Predictions of a model fitted to DFT for real and hypothetical materials.

According to ML-r²SCAN+rVV10, amorphous 67.1GeO₂-17.6Al₂O₃-15.3CaO (mol%) (remark: a learned potential made the glass) has a Young's modulus E of 78 GPa.